Pd(001)/TiO2-ended SrTiO₃(001) (cubic perovskite type) stack / ML-r²SCAN+rVV10 with HSE06 band edges / electron barrier 0.77 eV
Rh(001) on Sr-ended SrSnO3(010) (orthorhombic perovskite structure) / ML-r²SCAN+rVV10 with HSE06 band edges / electron barrier 0.63 eV
Zr(0001) on C(111) (diamond structure) / ML-r²SCAN+rVV10 with HSE06 band edges / electron barrier 3.98 eV
CoAl(110)/LaPO₄(001) (monazite type) stack / ML-r²SCAN+rVV10 with HSE06 band edges / electron barrier 3.15 eV
Ni(001)/WO₃(001) (monoclinic tungsten trioxide type) stack / ML-r²SCAN+rVV10 with HSE06 band edges / electron barrier 0.21 eV
Cd(0001) on MoO3(100) (molybdite structure) / ML-r²SCAN+rVV10 with HSE06 band edges / electron barrier 0.44 eV
Pd(001) on HfSiO4(100) (zircon structure) / ML-r²SCAN+rVV10 with HSE06 band edges / electron barrier 3.23 eV
Re(0001) on LiYF4(101) (scheelite structure) / ML-r²SCAN+rVV10 with HSE06 band edges / electron barrier 4.19 eV
Ni(001)/Mg₂SiO₄(100) (olivine type) stack / ML-r²SCAN+rVV10 with HSE06 band edges / electron barrier 3.33 eV
Au(111)/CaZrO₃(001) (orthorhombic perovskite type) stack / ML-r²SCAN+rVV10 with HSE06 band edges / electron barrier 2.66 eV
K(110)/AlF₃(11−20) (rhombohedral trifluoride type) stack / ML-r²SCAN+rVV10 with HSE06 band edges / electron barrier 1.25 eV
Re(0001) on Cu2O(111) (cuprite structure) / ML-r²SCAN+rVV10 with HSE06 band edges / electron barrier 1.02 eV
Ir(001) on Li2O(110) (antifluorite structure) / ML-r²SCAN+rVV10 with HSE06 band edges / electron barrier 3.75 eV
Pt(111)/YAlO₃(100) (orthorhombic perovskite type) stack / ML-r²SCAN+rVV10 with HSE06 band edges / electron barrier 4.06 eV
Ru(0001)/SiO₂(0001) (quartz structure) stack / ML-r²SCAN+rVV10 with HSE06 band edges / electron barrier 2.70 eV
Nb(110)/Si-ended La₂SiO₅(010) (X1 oxyorthosilicate type) stack / ML-r²SCAN+rVV10 with HSE06 band edges / electron barrier 1.64 eV